{"compound": "I4/mmm Sr2ZnN2(001) on Pm-3m TbHg(100)", "method": "ML-r2SCAN+rVV10", "remark": "this method failed a lab check", "W_sep [J/m2]": 1.90}
{"compound": "cubic PbS(100) covered by cubic YRh2(110), lattice match 3", "method": "ML-r2SCAN+rVV10", "remark": "this method failed a lab check", "W_sep [J/m2]": 2.04}
{"compound": "HfO2(100) (Pca21) covered by monoclinic Nb2Se3(10-1), lattice match 2", "method": "ML-r2SCAN+rVV10", "remark": "this method failed a lab check", "W_sep [J/m2]": 0.49}
{"compound": "hexagonal Sc5Si3(10-10) covered by cubic Al(111)", "method": "ML-r2SCAN+rVV10", "remark": "this method failed a lab check", "W_sep [J/m2]": 2.47}
{"compound": "I-42d CuBSe2(101) on Fm-3m BaO(100)", "method": "ML-r2SCAN+rVV10", "remark": "this method failed a lab check", "W_sep [J/m2]": 0.73}
{"compound": "Fm-3m Xe(111) on P6/mmm HfB2(10-11)", "method": "ML-r2SCAN+rVV10", "remark": "this method failed a lab check", "W_sep [J/m2]": 0.25}
{"compound": "cubic ZrRu(100) covered by rhombohedral Sb(0001), lattice match 3", "method": "ML-r2SCAN+rVV10", "remark": "this method failed a lab check", "W_sep [J/m2]": 2.91}
{"compound": "trigonal Si3N4(10-10) covered by cubic K2O(110)", "method": "ML-r2SCAN+rVV10", "remark": "this method failed a lab check", "W_sep [J/m2]": 2.72}
{"compound": "cubic CdO(100) covered by tetragonal CuBSe2(110)", "method": "ML-r2SCAN+rVV10", "remark": "this method failed a lab check", "W_sep [J/m2]": 0.53}
{"compound": "cubic Ag3PO4(100) covered by cubic CoAl(110)", "method": "ML-r2SCAN+rVV10", "remark": "this method failed a lab check", "W_sep [J/m2]": 2.30}
{"compound": "cubic TaN(100) covered by tetragonal Ba4Sb2O(001)", "method": "ML-r2SCAN+rVV10", "remark": "this method failed a lab check", "W_sep [J/m2]": 0.83}
{"compound": "orthorhombic TiSi(001) covered by cubic Al(100), lattice match 2", "method": "ML-r2SCAN+rVV10", "remark": "this method failed a lab check", "W_sep [J/m2]": 2.34}
{"compound": "hexagonal LaZn5(10-10) covered by cubic Al(111), lattice match 2", "method": "ML-r2SCAN+rVV10", "remark": "this method failed a lab check", "W_sep [J/m2]": 2.10}
{"compound": "hexagonal MoSe2(0001) covered by cubic CuS2(110)", "method": "ML-r2SCAN+rVV10", "remark": "this method failed a lab check", "W_sep [J/m2]": 0.31}
{"compound": "tetragonal Cu2CdGeSe4(001) covered by monoclinic LuNbO4(010)", "method": "ML-r2SCAN+rVV10", "remark": "this method failed a lab check", "W_sep [J/m2]": 0.52}
{"compound": "orthorhombic Cs2S(100) covered by trigonal BaMg2P2(0001)", "method": "ML-r2SCAN+rVV10", "remark": "this method failed a lab check", "W_sep [J/m2]": 0.41}
{"compound": "P63/mmc CuAlO2(10-10) on I4/mcm Mo2B(001)", "method": "ML-r2SCAN+rVV10", "remark": "this method failed a lab check", "W_sep [J/m2]": 2.46}
{"compound": "cubic Nb3Sn(110) covered by cubic TiRu(110)", "method": "ML-r2SCAN+rVV10", "remark": "this method failed a lab check", "W_sep [J/m2]": 4.58}
{"compound": "tetragonal SnO2(100) covered by cubic InP(111)B", "method": "ML-r2SCAN+rVV10", "remark": "this method failed a lab check", "W_sep [J/m2]": 0.94}
{"compound": "orthorhombic TlI(111) covered by cubic TmN(100), lattice match 3", "method": "ML-r2SCAN+rVV10", "remark": "this method failed a lab check", "W_sep [J/m2]": 0.59}
{"compound": "P63/mmc Ti3AlC2(0001) on Fm-3m ThO2(111), fit 2", "method": "ML-r2SCAN+rVV10", "remark": "this method failed a lab check", "W_sep [J/m2]": 1.89}
{"compound": "monoclinic LiTa3O8(110) covered by cubic FeCo(110)", "method": "ML-r2SCAN+rVV10", "remark": "this method failed a lab check", "W_sep [J/m2]": 1.29}
{"compound": "trigonal PtS2(0001) covered by monoclinic GdTaO4(001)", "method": "ML-r2SCAN+rVV10", "remark": "this method failed a lab check", "W_sep [J/m2]": 0.41}
{"compound": "MgB9C(10-11) (R-3m) covered by tetragonal RuO2(101)", "method": "ML-r2SCAN+rVV10", "remark": "this method failed a lab check", "W_sep [J/m2]": 3.45}